Machine-learning estimates, not calculations

cubic LaZn (110) on cubic BaNbO3 (100) was studied in ML-predicted r2SCAN+rVV10, where its work of separation equals 2.42 J/m².
Within ML-predicted r2SCAN+rVV10, the CoAl (110)/β-NaFeO2-type LiGaO2 (010) interface (remark: this method failed a lab check: a work of adhesion's change between two substrates) is found to have a work of separation of 1.75 J/m².
Within ML-predicted r2SCAN+rVV10, rhombohedral KErTe2 (10-11) on orthorhombic BaI2 (101) is found to have a work of separation of 0.48 J/m².
Within ML-predicted r2SCAN+rVV10, cubic BeS (100) on K2NiF4-type Ba2ZrS4 (001) is found to have a work of separation of 1.31 J/m².
Within ML-predicted r2SCAN+rVV10, hexagonal TaSi2 (0001) on rhombohedral Al2O3 (0001) (remark: this method failed a lab check: work of separation) is found to have a work of separation of 1.71 J/m².
orthorhombic Cu3AsS4 (010) on cubic SrF2 (111) was studied in ML-predicted r2SCAN+rVV10, where its work of separation equals 0.28 J/m².
P6222 NbGe2(0001) on F-43m CuI(111)A was studied in ML-predicted r2SCAN+rVV10 (remark: this method failed a lab check: work of separation), where its work of separation equals 1.02 J/m².
Within ML-predicted r2SCAN+rVV10, tetragonal Sn (101) on W5Si3-type V5Si3 (110) is found to have a work of separation of 2.82 J/m².
Within ML-predicted r2SCAN+rVV10, orthorhombic NbB (001) on tetragonal CuGaSe2 (110) (remark: this method failed a lab check: work of separation) is found to have a work of separation of 1.97 J/m².
the Ni (111)/Al-terminated 211 MAX-type Nb2AlC (0001) interface was studied in ML-predicted r2SCAN+rVV10 (remark: this method has passed no lab check, and failed one on pairs that react), where its work of separation equals 4.54 J/m².
Within ML-predicted r2SCAN+rVV10, orthorhombic K2PtS2 (001) on tetragonal Na2HgO2 (110) is found to have a work of separation of 0.35 J/m².
Within ML-predicted r2SCAN+rVV10, cubic RbCl (100) on cubic YN (100) is found to have a work of separation of 0.28 J/m².